Compound  Symmetry  Method  net spin moment [Bohr magnetons per atom]
La<sub>5</sub>I<sub>3</sub>O<sub>7</sub>S<sub>6</sub>  Pmmn  ML-r²SCAN  0.000
Ru<sub>2</sub>GaMg<sub>11</sub>La<sub>2</sub>  P-62m  ML-r²SCAN  0.001
Y<sub>2</sub>NaKO<sub>4</sub>  R3m  ML-r²SCAN  0.000
Li3HfTi2B10C7  P21  ML-r²SCAN  0.000